{"formula": "tetragonal Ni2TmSi2", "sg": "I4/mmm", "case": "neutral Ni-site vacancy, Ni-rich limit", "xc": "ML-DFT (r2SCAN)", "defect formation energy [eV]": 1.6}
{"formula": "amorphous silicon aluminum lanthanum oxynitride (Al/(Si+Al+La) = 0.42, La/(Si+Al+La) = 0.07, N/(N+O) = 0.12)", "xc": "ML-r²SCAN+rVV10", "remark": "a learned potential made the glass", "material density [g/cc]": 3.0}
{"formula": "GaAs0.0625Sb0.9375/Zn0.875Mg0.125Te on GaSb(110)", "xc": "ML-HSE06 with spin–orbit coupling", "remark": "this method failed a lab check", "conduction-band edge of the second layer above that of the first layer [eV]": 0.7}
{"formula": "tetragonal Ta2MgN4(110)", "sg": "P41212", "xc": "ML-DFT (r2SCAN)", "ionization energy [eV]": 5.2}
{"formula": "monolayer SnSe2 on IrO2(110)", "xc": "ML-r²SCAN+rVV10", "rigid work of separation [J/m²]": 0.7}
{"formula": "Mg3La/a-Al2O3 interface", "xc": "ML-DFT (r2SCAN)", "remark": "a learned potential made the glass; this method failed a lab check", "effective work function [eV]": 3.4}
{"formula": "tetragonal ZnDy2Eu3Si20Sb14", "sg": "I-4", "xc": "ML-hybrid DFT (HSE06)", "remark": "4f levels left out", "estimated bandgap energy [eV]": 0.3}
{"formula": "amorphous Ni0.57La0.27B0.16", "xc": "ML-DFT (r2SCAN)", "remark": "a learned potential made the glass", "formation energy [eV atom⁻¹]": -0.3}
{"formula": "NaCeBe2H8", "sg": "R-3", "xc": "ML-DFT (r2SCAN)", "effective mass of electrons [m₀]": 42}
{"formula": "Pt2Si (101)/rhombohedral Al2O3 (11-23) Schottky contact", "xc": "ML-r²SCAN+rVV10 with HSE06 band edges", "remark": "this method failed a lab check", "electron Schottky barrier [eV]": 5.1}
{"formula": "monoclinic K5BrCl4", "sg": "C2/m", "case": "neutral Cl-site vacancy, Cl-rich limit", "xc": "ML-r²SCAN+rVV10", "defect formation energy [eV]": 5.0}
{"formula": "Na2O (111) covered by Pt (001)", "xc": "ML-r²SCAN+rVV10 with HSE06 band edges", "electron Schottky barrier [eV]": 2.6}
{"formula": "C4H10Ga3FNO13P3", "sg": "P-1", "xc": "ML-r²SCAN+rVV10", "effective mass of electrons [m₀]": 0.7}
{"formula": "rhombohedral VAg7F12", "sg": "R-3", "xc": "ML-DFT (r2SCAN)", "G [GPa]": 7}
{"formula": "tetragonal Ag2Ge(110)", "sg": "P42nm", "xc": "an ML model of the study of adsorption in HSE06+D4 (starting from r²SCAN's structures)", "OH adsorption energy (HSE06+D4) [eV]": 0.1}
{"formula": "trigonal La3SeS2(0001)", "sg": "P-3m1", "xc": "ML-r²SCAN+rVV10", "vacuum work function [eV]": 3.8}
{"formula": "Ba4ZrSe6", "sg": "P-42m", "case": "Sr on Ba's site", "xc": "ML-hybrid DFT (HSE06)", "remark": "further charges may be stable", "charge-state transition level (1+/0) referenced to the VBM [eV]": 0.1}
{"formula": "Cd2SnGeN4", "sg": "Pmn21", "xc": "ML-DFT (r2SCAN)", "estimated bandgap energy [eV]": 0.3}
{"formula": "tetragonal RuThSi3(116)", "sg": "I4mm", "xc": "ML-DFT (r2SCAN)", "surface energy σ [J/m²]": 1.6}
{"formula": "tetragonal PbRbCsSi", "sg": "I41/a", "xc": "ML-HSE06, on the structure from r²SCAN", "optical dielectric constant ε∞ calculated with HSE06": 7.3}
{"formula": "orthorhombic Ni2TaB4", "sg": "Immm", "case": "Ta–Ni antisite pair, charge: 0", "xc": "ML-DFT (r2SCAN)", "antisite pair formation energy (nearby sites) [eV]": 2.4}
{"formula": "amorphous Ta0.51Bi0.25Y0.18Ti0.06O2.04", "xc": "ML-r²SCAN+rVV10", "remark": "a learned potential made the glass", "formation energy [eV atom⁻¹]": -2.9}
{"formula": "monoclinic AlGaIn2P4", "sg": "Pc", "case": "Te-for-P substitution", "xc": "an ML model of the study of a defect (r²SCAN+rVV10, against HSE06's band edges)", "remark": "further charges may be stable", "ΔHf of the defect at EF = E_VBM + Eg/2 in its most favorable growth limit [eV]": 0.7}
{"formula": "amorphous Al0.76Ti0.14La0.1O1.57", "xc": "ML-r²SCAN+rVV10", "remark": "a learned potential made the glass", "E [GPa]": 138}